Task: estimate the ML-r2SCAN result for SrC2O2N2 (R-3c).
Answer: linear pressure coefficient of Eg -28 meV/GPa

Task: estimate the ML-r2SCAN result for Sc2Ni3Ir (C2/m).
Answer: D(EF) 0.82 per eV per atom

Task: estimate the ML-PBEsol result for Ti3Ta4N5 (P-6m2).
Answer: E 429 GPa

Q: What does ML-r2SCAN give for CsRbAuH3 (P6_3/mmc)?
A: The energy offset of the second conduction band from the first is 0.37 eV.